Q: What does ML-r²SCAN+rVV10 give for Sc(0001)/wolframite-type ZnWO4(010) (remark: this method failed a lab check)?
A: The Young–Dupré contact angle is 13 °.

Task: estimate the ML-r2SCAN meta-GGA result for CaPdAu6 (P4/mmm).
Answer: real relative permittivity (n² − k²) at 633 nm -8.0

Q: What does ML-r2SCAN meta-GGA give for Sc2Ge2O7 (C2/m)?
A: The hole Fröhlich coupling constant is 5.6.

Q: What does ML-r²SCAN+rVV10 with HSE06 band edges give for a S-on-Sc antisite in CuScS2 (Pnma) (under the most favorable growth conditions for the defect) (remark: further charges may be stable)?
A: The formation energy (charge +1, Fermi level at VBM) is 1.65 eV.

Q: What does ML-r²SCAN+rVV10 give for YbBiI6 (R3)?
A: The hole DOS effective mass is 5.7 m₀.

Q: What does ML-r2SCAN meta-GGA give for Sr3MgZn8 (R3m)?
A: The longitudinal sound velocity is 3.68 km/s.

Q: What does ML-r2SCAN meta-GGA give for La6Hf8Ti2SiRu15 (P2_1/m)?
A: The optical absorption per unit volume of a small spherical particle in water between 700 and 1350 nm is 4.33 μm²/μm³.

Task: estimate the ML-r2SCAN meta-GGA result for MgNiPt (Imma).
Answer: single-crystal elastic constant C33 238 GPa

Q: What does ML-r²SCAN+U give for NiTiSc(AsO4)3 (Cc)?
A: The hole DOS effective mass is 5.7 m₀.

Q: What does ML-r2SCAN meta-GGA give for LaAu6Pd2Al2 (C2/m)?
A: The atomization energy per atom with SOC is 4.29 eV per atom.

Q: What does ML-r²SCAN shifted to the HSE06 gap give for In4TeClF3 (P-6m2)?
A: The estimated E_onset − E_g is 0.523 eV.

Task: estimate the ML-r²SCAN+SOC result for LiLaP4O12 (C2/c).
Answer: VB spin-splitting coefficient α 0.0000 eV Å

Q: What does ML-r2SCAN meta-GGA give for Sm2O2Te (I4/mmm)?
A: The vibrational free energy at 1000 K is -347 meV atom⁻¹.

Task: estimate the ML-r2SCAN meta-GGA result for VNi2Ge2PtO12 (Pmmm).
Answer: vibrational free energy at 600 K -16 meV atom⁻¹

Task: estimate the ML-r2SCAN meta-GGA result for Dy6LuInO12 (Pba2).
Answer: band center of the strongest IR absorption 269 1/cm

Q: What does ML-r2SCAN meta-GGA give for NaTl3Cu4S2O12 (C2/m)?
A: The Debye temperature from the mean phonon frequency is 704 K.